Surrogate-model predictions

With ML-predicted r2SCAN+rVV10, we obtain for MoP (0001) (P$\bar{6}$m2) grown on Pt$_3$Si (110) (C2/m) a work of separation of 4.98 J/m².

Calculations on Fd-3m ZrMo2(111) on Fm-3m Co(111) with ML-predicted r2SCAN+rVV10 yield a work of separation of 4.71 J/m².

Calculations on Imm2 Cu2GeTe3(121) on C2/m SrBi2O4(100) with ML-predicted r2SCAN+rVV10 (remark: this method failed a lab check: work of separation) yield a work of separation of 0.26 J/m².

With ML-predicted r2SCAN+rVV10, we obtain for TiAl$_3$ (001) (I4/mmm) grown on Ba$_2$CaWO$_6$ (110) (I4/m) (remark: this method failed a lab check: work of separation) a work of separation of 1.42 J/m².